Properties predicted by machine learning for materials that may not exist:

Y3Bi12IrO24 in R-3, at T = 300 K; ML-r2SCAN; 100 × κ_C/(κ_P + κ_C) 35
Ni(IO3)(OH) in Pnma; ML-r²SCAN+rVV10 and HSE06; infrared intensity I_IR of the strongest IR-active phonon 908 km/mol